Surrogate-model predictions

Task: estimate the ML-predicted r²SCAN+rVV10 result for a Mo₂GaC(101̄0)/Mg₂Si(110) stack (remark: this method failed a lab check: work of separation).
Answer: work of separation per unit area 1.82 J/m^2